Rough figures, taken from calculations and perturbed at random

approximate HSE06 predicts that C on O's site next to interstitial H in HfZrO4 (Pc) (an ordered alloy) has a pairing energy for neutral pair from neutral constituents (positive if bound) of 3.21 eV.